melt-quenched amorphous Si0.71Hf0.29O1.69N0.21 was studied in ML-r2SCAN+rVV10 (remark: a learned potential made the glass), where its formation energy equals -2.90 eV/atom.
RbCl3 (space group P63/mmc) was studied in ML-HSE06+D3, where its formation energy equals -1.13 eV/atom.
Within ML-DFT-r2SCAN, SrMg2Ni9 (space group R-3m) is found to have an estimated energy band gap of 0.00 eV.
TaPd2Rh (space group I-4m2) was studied in ML-DFT-r2SCAN, where its formation energy equals -0.48 eV/atom.
CuCdAlS3 (space group C2221) was studied in ML-DFT-HSE06, where its estimated energy band gap equals 2.41 eV.
Within ML-DFT-r2SCAN, a (10-17)-oriented surface of CaY2Te4 (space group R-3m) is found to have an ionization potential (IP) of 5.33 eV.
Al0.875Ga0.125N/In0.3125Al0.4375Ga0.25N on Al0.625Ga0.375N(0001) was studied in ML-HSE06+SOC (remark: this method failed a lab check), where its conduction-band offset (In0.3125Al0.4375Ga0.25N minus Al0.875Ga0.125N) equals -1.58 eV.
Within ML-r2SCAN+rVV10, PtAl2Se2S2 (space group P2/c) is found to have a me* of 0.62 mₑ.
Within ML-DFT-r2SCAN, LaSc2Ti2Ga2 (space group R-3m) is found to have a plasma energy of 1.79 eV.
A (411)-oriented surface of Rb3CdCl5 (space group I4/mcm) (from the bulk band edges) was studied in ML-DFT-HSE06, where its ionization potential (IP) equals 6.91 eV.
Within ML-r2SCAN+D4, from the Fermi surface, YBi2S4 (space group R-3m) is found to have an average unscreened plasma frequency of 2.51 eV.
Within ML-DFT-r2SCAN, Mg2Zr3Ti3O14 (space group P21) is found to have an average linear thermal expansion coefficient at room temperature of 7.9 ppm/°C.